Surrogate-model predictions

At the ML-r²SCAN+rVV10 level, SrPd2(100) (Fd-3m)/zinc indium telluride (100) (I-4) (remark: this method failed a lab check: work of separation) shows an interfacial work of separation of 1.95 J/m^2.